These calculated values have been blurred a little, so none is exact

[approximate HSE06] m-HfO2, 1NN complex of an extra H atom between lattice sites with an extra H atom between lattice sites: charge-neutral pair binding energy = 3.51 eV